Estimates, from a fitted model

For each compound: ML-estimated elastic stiffness constant C11 [GPa]; ML-estimated highest optical phonon frequency [cm-1]; ML-estimated incompressibility [GPa]; ML-estimated Debye characteristic temperature [K]; ML-estimated enthalpy of formation from the elements [eV/atom]
AlVCo1.8Mn0.2 is 272 370 195 511 -0.37
Na3PW12O40 is 206 1200 111 356 -2.2
BaPr4Co is 40.5 150 26.9 140 -0.11
LuZnNi2B2 is 280 660 160 423 -0.52
hexagonal In0.2Al0.8P (P63mc, #186) is 144 460 81 450 -0.68
DyAs2Ru2 is 237 290 123 298 -0.79
cubic Cd2Sn (Fm-3m, #225) is 65 110 45.6 173 -0.01
Co3SF12 is 65 850 34.2 325 -2.2
hexagonal LiYGa (P-62m, #189) is 88 320 53 319 -0.50
Zr0.99Sc0.01C0.94 is 467 470 222 711 -1.1
ZrSi3 is 235 420 126 592 -0.56
PrInN2 is 213 540 135 379 -0.9
Mg0.03Be1.97SiO4 is 336 1100 205 934 -3.1
In0.9C0.1N is 206 970 130 375 -0.08
Li0.48K0.12NiO2 is 175 660 109 412 -1.3
K3TbGe2O7 is 104 840 63 357 -2.5
YNi2B2O is 326 810 188 521 -1.2
SiRh3 is 349 350 251 368 -0.55
K8Ce2PO10 is 84 770 50 326 -2.6
SnP2S9 is 30.7 640 12.9 205 -0.31
La0.75Nd0.25 is 45.6 120 28.7 145 -0.05
Sc0.6Nb0.4 is 118 250 85 276 -0.04
Ni0.99Co0.01 is 260 290 190 471 -0.01
KTaSiS5 is 50 610 26.4 234 -1.1